Estimated by a model fitted to DFT

compound; method; remark; work of separation (WoS) [J/m²]
hexagonal Ru(101̄0)/tetragonal Ba₂ZnN₂(001); ML-r²SCAN+rVV10; this method failed a lab check: work of separation; 2.7
cubic YbHg(110)/SiC(110) [F4̄3m]; ML-r²SCAN+rVV10; this method failed a lab check: work of separation; 2.26